Formula & Functional & Remark & Formation energy [eV/atom] \\
\hline
melt-quenched amorphous GaTeSe (atomic ratio Ga:Te:Se = 21:62:17) & ML-r2SCAN+rVV10 & a learned potential made the glass & -0.17 \\
amorphous Ge22As11Si58Se9 & ML-r2SCAN+rVV10 & a learned potential made the glass & 0.08 \\
melt-quenched amorphous SiC:H (5 at.% Si, 87 at.% C and 8 at.% H, ρ = 2.319 g/cm³) & ML-r2SCAN+rVV10 & a learned potential made the glass & 0.52 \\
amorphous Si58Mg21Zn16Au5 oxide & ML-r2SCAN+rVV10 & a learned potential made the glass & -2.73 \\
a-ZrNiB (atomic ratio Zr:Ni:B = 67:22:11) & ML-DFT-r2SCAN & a learned potential made the glass & -0.18 \\
melt-quenched amorphous GeTeSe (atomic ratio Ge:Te:Se = 31:12:57) & ML-r2SCAN+rVV10 & a learned potential made the glass & -0.15 \\
amorphous Zr43Si24Se33 & ML-r2SCAN+rVV10 & a learned potential made the glass & -0.97 \\
amorphous Al63Si19Hf18 oxynitride with 5% N & ML-r2SCAN+rVV10 & a learned potential made the glass & -3.14 \\